Mn8Ir2Pd24Au5 (I4mm) by ML-DFT (r2SCAN) -> bare plasma frequency ωpl 3.7 eV
SrPt3Ga (P4mm) by an ML model of the bands' velocities (r2SCAN, with PBEsol's spin-orbit correction) -> Drude plasma frequency calculated with r2SCAN 4.1 eV
Sr3Cu2Pt4 (C2/m) by ML-DFT (r2SCAN) -> bare plasma frequency ωpl 3.3 eV
BaMg4Zn13Co30Si17 (P4/m) by ML-DFT (r2SCAN) -> bare plasma frequency ωpl 2.6 eV
NiIrAuSn (I-4m2) by ML-DFT (r2SCAN) -> bare plasma frequency ωpl 5.4 eV
La4Pd2As5 (P4/nmm) by ML-DFT (r2SCAN) -> bare plasma frequency ωpl 3.0 eV
Ca4Y5Au15O32 (F-43m) by ML-DFT (r2SCAN) -> bare plasma frequency ωpl 0.9 eV
LaTbAs2 (R-3m) by ML-r2SCAN+rVV10 -> bare plasma frequency ωpl 1.2 eV
Th2FeCu4Ir4Au (C2/m) by ML-DFT (r2SCAN) -> bare plasma frequency ωpl 2.6 eV
Y9AlCo5Pd (Pnma) by ML-DFT (r2SCAN) -> Drude plasma frequency calculated with r2SCAN 1.4 eV
In6Sb2AsSe3 (C2/m) by ML-r2SCAN+rVV10 -> bare plasma frequency ωpl 4.7 eV
Sr3NiIr2N9 (P63/mmc) by ML-r2SCAN+U -> bare plasma frequency ωpl 1.5 eV